Approximate values from a learned model for possibly hypothetical materials.

Calculations on Ag vacancy in Ag2BiGaSe4 (I-4) with ML-r2SCAN with HSE06 band edges (remark: further charges may be stable) yield a transition level above valence band (0/-1) of 0.0 eV.